Wherever a method is named below, the value is a machine-learned estimate of what it would give, not a calculation or measurement. Some random noise has been added.

The value we adopt for the ML-estimated HSE06 binding energy of the complex (neutral defects, positive if bound) of As on Y's site next to Mg on Y's site in cubic Y2O3 (Ia-3) is about 4.3 eV.
ML-estimated r2SCAN+rVV10 | the Co(0001)/WSi<sub>2</sub>(001) (molybdenum disilicide type) interface after the addition of an amount of carbon equivalent to 0.42 ML (remark: this method has passed no lab check, and failed one on pairs that react) | work of separation after relaxation | 3.08 J/m^2
Here the E_bind (> 0 is attractive) for neutral defects for Pt on Si's site next to interstitial Co in zinc-blende SiGe (F-43m, an ordered alloy) is given by ML-estimated HSE06 as about 1.6 eV.
ML-estimated HSE06 complex binding energy (neutral pair from neutral constituents, energy cost of separating the pair) for a F_O-La_Ga pair in beta-Ga2O3 (C2/m): about 0.86 eV.
The ML-estimated r2SCAN number for the work of separation after relaxation of Y<sub>2</sub>SiO<sub>5</sub>(-111) (X2 oxyorthosilicate type) coated with Pd(001), with carbon at a dose of 1.1e15 cm^-2 at the boundary (remark: not checked against measurements) is about 0.5 J/m^2.
Density functional theory with ML-estimated r2SCAN+rVV10 puts the separation energy per unit area (after relaxation, impurity kept on the side that minimizes the energy) for Ga(010) bonded to WSi-terminated W<sub>5</sub>Si<sub>3</sub>(110) (W5Si3 type) with 0.43 ML of zirconium in between (remark: this method has passed no lab check, and failed one on pairs that react) at 3.8 J/m^2.
Within ML-estimated r2SCAN+rVV10, the relaxed adhesion energy (work per area to split the interface, minimized over which surface keeps the impurity) for Cd(0001) on LiNbO<sub>3</sub>(11-20) (lithium niobate type) with 9.8 phosphorus atoms per square nanometre between them (remark: this method failed a lab check: a work of adhesion's change between two substrates) comes to about 0.5 J/m^2.
Evaluating the segregation energy per dopant atom for an interface between a-Hf<sub>2</sub>La<sub>2</sub>O<sub>7</sub> and Si(001) containing a single aluminum interstitial (remark: an idealized interface; a learned potential made the glass) with ML-estimated r2SCAN gives about -3.7 eV.
Within the ML-estimated HSE06 approximation, the binding energy (positive if they attract) (between neutral defects) for the Cu–Ni complex (Cu_Ge–Ni_i) in zinc-blende SiGe (ordered arrangement of the alloy atoms) takes the value 1.6 eV.
The work of separation for Pb(111) on Pb-terminated PbTiO<sub>3</sub>(100) (tetragonal perovskite type) with 8.6 atoms/nm² of hydrogen between them (remark: not checked against measurements), according to ML-estimated r2SCAN, is about 0.1 J/m^2.
Within ML-estimated r2SCAN+rVV10, the work of separation (relaxed separated slabs minus the joined interface, per unit area, with the impurity on its preferred side) for the Al<sub>3</sub>Sc(111)/PtCoO<sub>2</sub>(01-12) (delafossite type) interface after the addition of hydrogen at 0.88 monolayer coverage (remark: this method has passed no lab check, and failed one on pairs that react) comes to 2.1 J/m^2.
For the interfacial work of separation (both surfaces relaxed, impurity retained by the one that binds it more strongly) of La(111) bonded to TaB(111) (CrB type) with chlorine at 7.9 atoms per nm² in between (remark: not checked against measurements), ML-estimated r2SCAN yields about 1.4 J/m^2.
In ML-estimated HSE06, the binding energy (positive if they attract) (between neutral defects) associated with Cr_i-La_Ge in diamond-cubic Ge (Fd-3m, No. 227) is 2.0 eV.
We report the ML-estimated HSE06 pairing energy (energy released on pairing) for neutral defects for Cl at an interstitial site paired with S on a lattice site in Si (silicon) as 2.11 eV.
For Cu(111) bonded to HfO<sub>2</sub>(-111) (baddeleyite structure) with 8.0e14 atoms/cm² of chlorine in between (remark: this method failed a lab check: a work of adhesion's change between two substrates), ML-estimated r2SCAN+rVV10 gives the relaxed work of separation as about 0.5 J/m^2.
The table lists the ML-estimated r2SCAN+rVV10 work of adhesion (energy per area to part the interface into relaxed surfaces, leaving the impurity where the energy is lower) for Au(111) on Ta-terminated Ta<sub>2</sub>N(0001) (ε-Fe2N type) with 13.5 atoms/nm² of zirconium trapped beneath the film (remark: this method has passed no lab check, and failed one on pairs that react) as 3.7 J/m^2.
For the strontium-chlorine pair (Sr_Al–Cl_i) in theta-aluminum(III) oxide, the binding energy (positive if they attract) (between neutral defects) expected from ML-estimated HSE06 is 2.2 eV.
The table lists the ML-estimated HSE06 pairing energy (positive means attraction) for neutral pair from neutral constituents for vanadium on Ti's site next to interstitial Zn in rutile TiO2 (P42/mnm) as 0.59 eV.
